Estimates for ideal, clean interfaces

## B27-TiB(101)/hexagonal Sm(0001) interface
surrogate r2SCAN+rVV10 results
work of separation: 3.09 J/m²

## β-BaCu4S3(010)/cubic Li2S(111) interface
surrogate r2SCAN+rVV10 results
work of separation: 0.53 J/m²

## tetragonal NbAs(101)/chalcopyrite AgGaTe2(103) interface
surrogate r2SCAN+rVV10 results
remark: this method failed a lab check: work of separation
work of separation: 1.65 J/m²

## R-3m RbDyS2(10-14) on Cc Cu2SiS3(010)
surrogate r2SCAN+rVV10 results
work of separation: 0.62 J/m²

## TiSi2(021) [Cmcm]/rhombohedral NaHoS2(0001) interface
surrogate r2SCAN+rVV10 results
remark: this method failed a lab check: work of separation
work of separation: 0.37 J/m²

## cubic Ge(110)/hexagonal CaIn2P2(10-10) interface
surrogate r2SCAN+rVV10 results
work of separation: 0.87 J/m²

## C49-structured TiSi2(111)/Ni(111) interface
surrogate r2SCAN+rVV10 results
remark: this method has passed no lab check, and failed one on pairs that react
work of separation: 4.05 J/m²

## Fm-3m YH2(111) on P6/mmm BaAg5(10-10)
surrogate r2SCAN+rVV10 results
work of separation: 1.29 J/m²

## P3221 SiO2(10-10) on Fddd RuGa2(010)
surrogate r2SCAN+rVV10 results
work of separation: 2.11 J/m²

## B2 ErMg(100)/ferroelectric orthorhombic ZrO2(100) interface
surrogate r2SCAN+rVV10 results
remark: this method failed a lab check: work of separation
work of separation: 3.01 J/m²

## P6/mmm LaGa2(10-12) on I4/mcm Ta2B(211)
surrogate r2SCAN+rVV10 results
work of separation: 2.9 J/m²

## fcc Cu(110)/hexagonal CaAgAs(0001) interface
surrogate r2SCAN+rVV10 results
remark: this method failed a lab check: work of separation
work of separation: 1.19 J/m²